ML estimates for materials that may not exist (not simulated directly).

Within ML-r²SCAN+rVV10, C10H8Cl2Si4 (space group P-1) is found to have a mean electron mass of 2.5 electron masses.
Within ML-r²SCAN+rVV10, BaGa2GeS6 (BGGS) (space group P1) is found to have a mean electron mass of 1.2 electron masses.
Sr3HfGe2O9 (space group P1) was studied in ML-r2SCAN meta-GGA, where its mean electron mass equals 0.5 electron masses.
Within ML-r2SCAN meta-GGA, Y2As6Br9F3 (space group Fmmm) is found to have a mean electron mass of 0.6 electron masses.
Within ML-r2SCAN meta-GGA, Rb2Nb3O5Br7 (space group C2/c) is found to have a mean electron mass of 5 electron masses.
Pb(N3)Br (space group Pnma) was studied in ML-r2SCAN meta-GGA, where its mean electron mass equals 0.8 electron masses.
CaMgSbI (space group Cm) was studied in ML-r²SCAN+rVV10, where its mean electron mass equals 0.5 electron masses.
Within ML-r²SCAN+rVV10, C24H22FeN4O2 (space group P-1) is found to have a mean electron mass of 8 electron masses.